# Estimates from a network trained on simulations for possibly hypothetical materials (not simulated directly)

Compound  Symmetry  Case  Functional  Remark  Ionization energy [eV]
ZnAl2As2Te  Cc  (010) surface, from the bulk band edges  ML-DFT-r2SCAN  -  5.4
Tm3TiCu2Te6(10-10) surface  P3m1  from the bulk band edges  ML-DFT-HSE06  4f levels left out  4.7
Sr3CaCoO6  Pnnm  (021) surface, from the bulk band edges  ML-r2SCAN+U  -  4.2
C16H22CdN4O8(114) surface  P-1  from the bulk band edges  ML-DFT-HSE06  -  6.7
Cs3SbS4(010) surface  Pnma  from the bulk band edges  ML-r2SCAN+rVV10  -  4.4
BaNb2O6  P4mm  (100) surface, from the bulk band edges  ML-DFT-r2SCAN  -  6.1
Al8Ag8Te3As9P3S(101) surface  C2  from the bulk band edges  ML-r2SCAN+rVV10  -  5.2
La2O2(CO3)  P4/nbm  (101) facet, from the bulk band edges  ML-DFT-HSE06  -  6.6